# Properties predicted by machine learning for possibly hypothetical materials (not simulated directly)

ML-r2SCAN+D3 run on glassy Ga5As7Sb24Se64 (remark: a learned potential made the glass) finished: predicted band gap E_g excluding band-tail states = 1.34 eV
ML-r2SCAN meta-GGA run on glassy Mg0.76Y0.24O0.915N0.137 (remark: a learned potential made the glass) finished: predicted band gap E_g including band-tail states = 2.61 eV
ML-HSE06 hybrid DFT run on glassy Ge7As22Sb2Se69 (remark: a learned potential made the glass) finished: predicted band gap E_g excluding band-tail states = 2.23 eV
ML-r2SCAN meta-GGA run on glassy 41.9Al2O3·19.4La2O3·38.7GeO2 (remark: a learned potential made the glass) finished: predicted band gap E_g including band-tail states = 4.03 eV
ML-r2SCAN meta-GGA run on glassy 90.7SiO2·5.5La2O3·3.8Al2O3 (remark: a learned potential made the glass) finished: predicted band gap E_g including band-tail states = 4.56 eV
ML-HSE06 hybrid DFT run on glassy Al0.74Si0.26O1.126N0.336 (remark: a learned potential made the glass) finished: predicted band gap E_g including band-tail states = 4.33 eV
ML-r2SCAN+D3 run on glassy Ge35As9Se56 (remark: a learned potential made the glass) finished: predicted band gap E_g excluding band-tail states = 1.56 eV
ML-HSE06 hybrid DFT run on glassy Si0.81Y0.13Ti0.06O1.178N0.505 (remark: a learned potential made the glass) finished: predicted band gap E_g including band-tail states = 3.56 eV
ML-r2SCAN+D3 run on amorphous Ge37Mg15Ga10Te28S10 (remark: a learned potential made the glass) finished: predicted band gap E_g excluding band-tail states = 1.42 eV
ML-HSE06 hybrid DFT run on glassy Ga11Si16As20Te9Se44 (remark: a learned potential made the glass) finished: predicted band gap E_g excluding band-tail states = 2.16 eV
ML-HSE06 hybrid DFT run on glassy Sb12Te18Se70 (remark: a learned potential made the glass) finished: predicted band gap E_g excluding band-tail states = 1.49 eV
ML-r2SCAN meta-GGA run on glassy 40.4Al2O3·52.9SiO2·6.6La2O3 (remark: a learned potential made the glass) finished: predicted band gap E_g including band-tail states = 4.25 eV
ML-r2SCAN meta-GGA run on amorphous Si85Sc15 oxide (remark: a learned potential made the glass) finished: predicted band gap E_g including band-tail states = 4.61 eV
ML-HSE06 hybrid DFT run on glassy 60.1SiO2·21Ta2O5·18.9La2O3 (remark: a learned potential made the glass) finished: predicted band gap E_g including band-tail states = 5.28 eV
ML-r2SCAN meta-GGA run on glassy Ti0.65Ta0.35O1.748N0.285 (remark: a learned potential made the glass) finished: predicted band gap E_g including band-tail states = 2.45 eV
ML-HSE06 hybrid DFT run on glassy Si0.53La0.26Ta0.21O1.666N0.206 (remark: a learned potential made the glass) finished: predicted band gap E_g including band-tail states = 4.52 eV